* Bi₂YWO₆ (space group P2₁/c, #14): ML-r²SCAN+U shifted to the HSE06 gap long-wavelength birefringence 0.082
* C₉H₁₂N₈ (space group P1̄, #2): ML-r²SCAN+rVV10 shifted to the HSE06 gap long-wavelength birefringence 0.42